Estimated by a model fitted to DFT

With surrogate r²SCAN+rVV10, we obtain for CuAl₂(211)/TiAl(101) an ideal work of separation of 3.1 J m⁻².

Calculations on Pt(100)/Nb₂GaC(0001) with surrogate r²SCAN+rVV10 yield an ideal work of separation of 6.69 J m⁻².

Calculations on Ti₂N(210)/PtCoO₂(011̄2) with surrogate r²SCAN+rVV10 yield an ideal work of separation of 3.97 J m⁻².

Calculations on PtO₂(010)/HfSe₂(0001) with surrogate r²SCAN+rVV10 yield an ideal work of separation of 0.32 J m⁻².